Surrogate-model predictions

compound	method	remark	result
MgPd (110) deposited on Ag₃PSe₄ (010)	surrogate r²SCAN+rVV10	this method failed a lab check: work of separation	work of interfacial separation 1.3 J/m2
Tl (0001) coating on HfSi (111)	surrogate r²SCAN+rVV10	this method has passed no lab check, and failed one on pairs that react	work of separation (WoS) 1.4 J/m2